Estimates for ideal, clean interfaces

We ran ML-r²SCAN+rVV10 on Tc(0001) [P6₃/mmc] with a Pd₂₀Te₇(112̄0) [R3̄] overlayer and found that its work of interfacial separation is 3.6 J/m^2.